{"formula": "hexagonal Ti2InN(0001)/hexagonal Ni3N(0001)", "xc": "ML-r²SCAN+rVV10", "remark": "this method failed a lab check", "interface separation energy [J/m²]": 5.84}